Neural-network predictions for known or invented materials (not first-principles results):

ordered Mg0.25Hg0.75O (C2221, No. 20)
functional: ML-r2SCAN+rVV10 shifted to the HSE06 gap
n(589 nm): 2.46

Na2Ga3(PO4)3 (P-1, No. 2)
functional: ML-r2SCAN+U shifted to the HSE06 gap
n(589 nm): 1.64

K6ClBr5 (C2/m)
functional: ML-r2SCAN+rVV10 shifted to the HSE06 gap
n(589 nm): 1.62

In10H14O3Se2 (P21, No. 4)
functional: ML-r2SCAN+rVV10 shifted to the HSE06 gap
n(589 nm): 2.89

ordered K2Na0.5Li0.5TlSb2 (Ibam, No. 72)
functional: ML-r2SCAN+rVV10 shifted to the HSE06 gap
n(589 nm): 3.46

Ca4TeS3 (C2/m)
functional: ML-r2SCAN+rVV10 shifted to the HSE06 gap
n(589 nm): 2.36

GdVO2(SO3)2 (P21/m, No. 11)
functional: ML-r2SCAN shifted to the HSE06 gap
n(589 nm): 1.87

NaYF4 (Cmcm, No. 63)
functional: ML-r2SCAN shifted to the HSE06 gap
n(589 nm): 1.40

Ni2BiRhF10 (P63cm, No. 185)
functional: ML-r2SCAN+U shifted to the HSE06 gap
n(589 nm): 1.73

P14H12CoSi4O5 (C2/m, No. 12)
functional: ML-r2SCAN+rVV10 shifted to the HSE06 gap
n(589 nm): 2.22

C13H9V2O3ReS (P-1, No. 2)
functional: ML-r2SCAN+rVV10 shifted to the HSE06 gap
n(589 nm): 2.28

Ca6Ga4Rh2O15 (Fmmm)
functional: ML-r2SCAN shifted to the HSE06 gap
n(589 nm): 2.06